Surrogate-model predictions (not calculations).

Calculations on the NbSe2/1L-ZrS2 contact with ML-r2SCAN+rVV10 with HSE06 band edges (remark: this method failed a lab check) yield an n-type SBH of 0.69 eV.